Within ML-r2SCAN with HSE06 band edges, the La3In/Si(110) interface (remark: this method failed a lab check) is found to have an n-SBH of 0.44 eV.
Within ML-r2SCAN with HSE06 band edges, the Zr3Ir/O-terminated diamond(100) interface (remark: this method failed a lab check) is found to have an n-SBH of 3.29 eV.